Output of a DFT surrogate (not simulated directly):

| crystal | method | remark | ΔE_f [eV atom⁻¹] |
|---|---|---|---|
| melt-quenched amorphous Sb27Si14Te30Se29 | ML-r2SCAN+D3 | a learned potential made the glass | -0.13 |